At the ML-r2SCAN meta-GGA level, Ta2MoB2 (P4/mbm) shows a reflectance at a wavelength of 450 nm of 51 %.

According to ML-r2SCAN meta-GGA, CaCo3Sn2 (P6mm, hexagonal) has a reflectance at a wavelength of 450 nm of 45 %.

At the ML-r²SCAN+rVV10 level, BiSSr2 (Cmcm, orthorhombic) shows a reflectance at a wavelength of 450 nm of 28 %.

At the ML-r2SCAN meta-GGA level, Ge4Rh4Sr3 (Immm, orthorhombic) shows a reflectance at a wavelength of 450 nm of 51 %.

At the ML-r2SCAN meta-GGA level, ZrPd3Ti2 (C2/m) shows a reflectance at a wavelength of 450 nm of 46 %.

At the ML-r2SCAN meta-GGA level, As2S3SiZr6 (R3, rhombohedral) shows a reflectance at a wavelength of 450 nm of 41 %.

According to ML-r2SCAN meta-GGA, Co5Hf2Pt (Pbam, orthorhombic) has a reflectance at a wavelength of 450 nm of 59 %.

At the ML-r2SCAN meta-GGA level, Sr4YNb3O12 (Im-3m) shows a reflectance at a wavelength of 450 nm of 8 %.

At the ML-r2SCAN meta-GGA level, SrCa9Mn5GaB2 (Cmmm) shows a reflectance at a wavelength of 450 nm of 46 %.

At the ML-r2SCAN meta-GGA level, Y3IrPt2Bi3 (P-62m) shows a reflectance at a wavelength of 450 nm of 47 %.

According to ML-r2SCAN meta-GGA, NbNiP (I4/mmm, tetragonal) has a reflectance at a wavelength of 450 nm of 48 %.

At the ML-r2SCAN meta-GGA level, BaMgSn4Zn2 (R-3m) shows a reflectance at a wavelength of 450 nm of 62 %.

At the ML-r2SCAN meta-GGA level, Sc6Mo3Ir7W (Amm2) shows a reflectance at a wavelength of 450 nm of 57 %.

At the ML-r2SCAN meta-GGA level, Au2Pd4Si6Y3 (P-1, triclinic) shows a reflectance at a wavelength of 450 nm of 45 %.

At the ML-r2SCAN meta-GGA level, Pu6Zr3In2Ga4 (Amm2) shows a reflectance at a wavelength of 450 nm of 51 %.

According to ML-r2SCAN meta-GGA, Al2Co2Mn2PtRh (P-4m2, tetragonal) has a reflectance at a wavelength of 450 nm of 49 %.

At the ML-r2SCAN meta-GGA level, Co3InSnS2 (R-3m) shows a reflectance at a wavelength of 450 nm of 40 %.

At the ML-r2SCAN meta-GGA level, Mg7N2Sn3 (Cmmm, orthorhombic) shows a reflectance at a wavelength of 450 nm of 50 %.

At the ML-r2SCAN meta-GGA level, CoMgRuSi2 (I-4m2, tetragonal) shows a reflectance at a wavelength of 450 nm of 42 %.

At the ML-r2SCAN meta-GGA level, Ca8Ni2Sn (C2/m, monoclinic) shows a reflectance at a wavelength of 450 nm of 51 %.

At the ML-r2SCAN meta-GGA level, Cu5Mg2Zn5 (C2/m, monoclinic) shows a reflectance at a wavelength of 450 nm of 65 %.

According to ML-r²SCAN+rVV10, RhTe2 (P-3m1, trigonal) has a reflectance at a wavelength of 450 nm of 56 %.

At the ML-r2SCAN meta-GGA level, Co3Rh2W (P4/mmm, tetragonal) shows a reflectance at a wavelength of 450 nm of 63 %.

At the ML-r2SCAN meta-GGA level, AuCuGeSiV12 (Pm-3, cubic) shows a reflectance at a wavelength of 450 nm of 59 %.

At the ML-r2SCAN meta-GGA level, Al2CdPd2Sc (P-3m1, trigonal) shows a reflectance at a wavelength of 450 nm of 46 %.

According to ML-r2SCAN meta-GGA, Ta3Bi (P4/mmm) has a reflectance at a wavelength of 450 nm of 50 %.

According to ML-r2SCAN meta-GGA, CaO2Pd5Y (P4/mmm, tetragonal) has a reflectance at a wavelength of 450 nm of 46 %.

At the ML-r²SCAN+rVV10 level, S2Se2TiZr (Pnma, orthorhombic) shows a reflectance at a wavelength of 450 nm of 29 %.

According to ML-r2SCAN meta-GGA, IrSiZr (I23, cubic) has a reflectance at a wavelength of 450 nm of 48 %.

According to ML-r2SCAN meta-GGA, Ag2BaCaP2 (I4/mmm, tetragonal) has a reflectance at a wavelength of 450 nm of 43 %.

At the ML-r2SCAN meta-GGA level, Ga2IrSi2 (P4/mbm, tetragonal) shows a reflectance at a wavelength of 450 nm of 50 %.

According to ML-r2SCAN meta-GGA, Ca5Cu2SnP4 (Pmmn) has a reflectance at a wavelength of 450 nm of 38 %.